Estimated by a model fitted to DFT

* Cu(110) on top of β-W(111): ML-r2SCAN+rVV10 work of separation 4.9 J/m²
* VNi₃(112) on top of RuAl₂(111): ML-r2SCAN+rVV10 (remark: this method failed a lab check: work of separation) work of separation 3.7 J/m²
* Pm-3m BaZrO3(100) on P63/mmc BN(0001): ML-r2SCAN+rVV10 work of separation 0.5 J/m²
* Bi₂Te₃(0001) on top of WS₂(0001): ML-r2SCAN+rVV10 work of separation 0.3 J/m²
* SrPd₅(101̄0) on top of ThRh₃(110): ML-r2SCAN+rVV10 work of separation 3.8 J/m²
* YIr₂(111) on top of Mo₂C(010): ML-r2SCAN+rVV10 work of separation 4.1 J/m²
* BiInO₃(110) on top of Ba₂SnO₄(001): ML-r2SCAN+rVV10 work of separation 0.8 J/m²
* SrTl(100) on top of IrO₂(110): ML-r2SCAN+rVV10 work of separation 3.4 J/m²